Read every value below as a machine-learned estimate of what the stated method would give, not as a calculation or measurement. Some random noise has been added.

Entry for the 1NN complex of the Al_i defect with Sn substituting for Si in SiC (P63mc): surrogate HSE06 defect-pair binding energy (all species neutral, positive for attraction) = 0.7 eV.
Surrogate HSE06 | Ba at a site normally held by Si and one Sb atom in place of a host Si atom side by side in silicon (remark: all defects neutral) | pair binding energy | 2.0 eV
Here the binding energy (energy released when two neutral defects form a neutral pair) for the nearest-neighbour configuration of interstitial B and Br on the Si sublattice in silicon is given by surrogate HSE06 as about 3.6 eV.
Applied to the first-neighbour pair formed by As substituting for Ga and the Ti interstitial in β-Ga2O3, surrogate HSE06 gives the pair binding energy (neutral charge states, negative if unbound) as 0.96 eV.
Question: For a defect pair in CeO2 with substitutional C on the O site next to the Te-on-O substitution (remark: all defects neutral), what is the pairwise binding energy in surrogate HSE06? Answer: about 1.8 eV.
Our surrogate r2SCAN estimate of the interfacial dopant segregation energy for Ga on the Ge sublattice at the interface that Ge(001) forms with Ir2Si (remark: an idealized interface) is about -0.3 eV.
The table lists the surrogate HSE06 defect-pair binding energy for α-Al2O3 with a single vanadium atom replacing Al sitting right next to an interstitial Co atom (remark: all defects neutral) as 2.4 eV.
Surrogate r2SCAN interfacial dopant segregation energy for an interstitial Cr atom at the Si(111) face beneath a layer of Pt2Si (ThH2 type) (remark: an idealized interface): about -1.51 eV.
With exchange and correlation described by surrogate HSE06, the pair binding energy for the H_O substitutional defect next to the H interstitial in θ-Al2O3 (remark: all defects neutral) is 1.79 eV.
When one Cl atom in an interstitial position at the boundary between Si(111) and a film of Ta2B (remark: an idealized interface) is treated with surrogate r2SCAN, the solute segregation energy (energy with the dopant at its preferred interface site less that with it in the semiconductor) is -2.73 eV.
At the surrogate HSE06 level, the neutral-pair binding energy (positive when the pair is more stable than its separate neutral parts) for a pair of adjacent defects in SiGe comprising the Ni_Ge substitutional defect and the O_Si substitutional defect is 1.69 eV.
We report the surrogate HSE06 defect-defect binding energy for an extra Mn atom between lattice sites as a nearest neighbour of one Zn atom in an interstitial position in HfZrO4 (remark: all defects neutral) as 0.30 eV.
The association energy (energy released on pairing, with all species neutral) obtained with surrogate HSE06 for a defect pair in SiGe (F-43m) with the Fe_i defect next to vanadium occupying one Ge site is about 1.25 eV.
For the H_i defect at the Si(001) face beneath a layer of amorphous Ta0.9Nb0.1O2.5 (remark: an idealized interface; a learned potential made the glass), the interfacial dopant segregation energy expected from surrogate r2SCAN is -0.62 eV.
Next is an added Al atom on top of the layer with one Mo atom in place of a host W atom as its nearest neighbour in monolayer WS2, where surrogate HSE06 puts the neutral-pair binding energy at about 1.7 eV.
Note on Sn occupying one Si site in the interfacial region of ScAg/Si(110) (remark: an idealized interface): best-site segregation energy (interface minus semiconductor interior) with surrogate r2SCAN is about -0.6 eV.
